Machine-learning estimates, not calculations

[surrogate HSE06] monoclinic HfO2 [P21/c], nearest-neighbor pair of interstitial Cu and Si at an O site (remark: shallow levels aren't counted): position of the +7/+5 level above the VBM = 1.84 eV